Estimates, from a fitted model

Each compound, then its ML-estimated linear thermal expansion coefficient [10⁻⁶/K]
Be₁₃Pr = 8.4
Au₆Dy₃Ca₁₀ = 19.7
Re₀.₆₇Os₀.₃₃ = 5.4
Sc₂Te₃O₁₂ = 6.9
CSe = 26.2
Cm Ba4ErFe3O10 = 9.8
NaYbMo₂O₈ = 9.9
B0.75Al0.25N = 3.6
Y₃B₁₃Pd₃ = 8.1
BaMnO2 = 11.9
NiMg₄Ge₃ = 16.3
Mn₂P₄O₁₃ = 11.0
CsS₃V₃ = 20.3
I4/mmm Sm2CaO4 = 11.5
P₀.₀₅Zn₀.₉₅ = 24.4
InV₂C = 9.6